These calculated values have been blurred a little, so none is exact

Calculations on the Ti_Si–V_Si pair in 4H-SiC with approximate HSE06 (remark: Ti_Si–v_Si(-4) may not be converged; Ti_Si–v_Si can rearrange into a lower defect; v_Si can rearrange into a lower defect) yield a binding energy for Ti_Si (q = -1) + V_Si (q = -3) -> (Ti_Si–V_Si) (q = -4) (positive = bound) of 0.29 eV.

Calculations on the Mg_Al–V_N pair in Al1 N1 with approximate HSE06 yield a binding energy for Fermi energy at the valence band edge (positive = bound) of 1.48 eV.

Calculations on the V_Si–O_i pair in beta-Si3N4 with approximate HSE06 (remark: v_Si–O_i(0) can rearrange into a lower defect; v_Si–O_i can rearrange into a lower defect; v_Si can rearrange into a lower defect) yield a binding energy for neutral pair from neutral constituents (positive = bound) of 2.93 eV.

With approximate HSE06, we obtain for Be on Ga's site next to interstitial Li in zinc-blende GaAs (space group F-43m) a binding energy for Fermi energy at the conduction band edge (positive = bound) of 0.69 eV.

With approximate HSE06, we obtain for the Al_Si–Ge_Si pair in Si a binding energy for neutral pair from neutral constituents (positive = bound) of 0.44 eV.

With approximate HSE06, we obtain for the P_Si–P_Si pair in O4 Si1 Zr1 (space group I41/amd) a binding energy for P_Si (q = -1) + P_Si (q = -1) -> (P_Si–P_Si) (q = -2) (positive = bound) of -0.51 eV.

With approximate HSE06, we obtain for Mg on Cu's site next to Zn on Cu's site in Cu2O (space group Pn-3m) (remark: the host may rearrange around Mg_Cu–Zn_Cu(0)) a binding energy for neutral pair from neutral constituents (positive = bound) of 1.43 eV.

Calculations on the N_O–Si_Y pair in cubic Y2O3 (space group Ia-3) with approximate HSE06 (remark: N_O–Si_Y(+5) has rearranged away from the named sites; N_O–Si_Y(+5) may not be converged) yield a binding energy for Fermi level at the host's own trapped hole's level (positive = bound) of 0.44 eV.